Machine-learning estimates, not calculations

We ran ML-estimated r2SCAN+rVV10 on the Pm-3m ScPd3 (111)/P-6m2 GaSe (0001) interface (remark: this method failed a lab check: work of separation) and found that its work of separation W_sep is 0.99 J/m2.

When the Cmcm FeAl6 (100)/I4_1md NbAs (001) interface is calculated with ML-estimated r2SCAN+rVV10, the work of separation W_sep is 3.93 J/m2.

When the Cmc2_1 WP2 (010)/Pmc2_1 ScAlN2 (010) [wurtzite (10-10)] interface is calculated with ML-estimated r2SCAN+rVV10 (remark: this method failed a lab check: work of separation), the work of separation W_sep is 2.69 J/m2.

We ran ML-estimated r2SCAN+rVV10 on the I4/mcm Pt3Ge (112)/P6_3/mmc Mg (0001) interface and found that its work of separation W_sep is 3.13 J/m2.

We ran ML-estimated r2SCAN+rVV10 on the Pm-3m ZrRh3 (111)/Pnma SnSe (100) interface (remark: this method failed a lab check: work of separation) and found that its work of separation W_sep is 2.05 J/m2.

We ran ML-estimated r2SCAN+rVV10 on the Fm-3m Co2FeAl (111)/F-43m GaAs (111)A interface (remark: this method failed a lab check: work of separation) and found that its work of separation W_sep is 3.03 J/m2.

When the F-43m GaSb (110)/R-3m CuRhO2 (10-14) interface is calculated with ML-estimated r2SCAN+rVV10, the work of separation W_sep is 1.43 J/m2.

When the R-3m LiRhO2 (10-14)/P-31m BaSb2O6 (11-20) interface is calculated with ML-estimated r2SCAN+rVV10, the work of separation W_sep is 2.06 J/m2.

When the Cmcm LaRh (010)/P-4m2 InGaSb2 (001) [zincblende (100)] interface is calculated with ML-estimated r2SCAN+rVV10 (remark: this method failed a lab check: work of separation), the work of separation W_sep is 1.62 J/m2.

When the Im-3m Fe (110)/Pnma Sr3GeO (001) interface is calculated with ML-estimated r2SCAN+rVV10 (remark: this method failed a lab check: work of separation), the work of separation W_sep is 1.25 J/m2.

When Fm-3m VN(100) on Cmcm Hf3AlN(021) is calculated with ML-estimated r2SCAN+rVV10, the work of separation W_sep is 3.44 J/m2.

When the Cmcm NiB (010)/P-6m2 TaN (11-20) interface is calculated with ML-estimated r2SCAN+rVV10, the work of separation W_sep is 3.52 J/m2.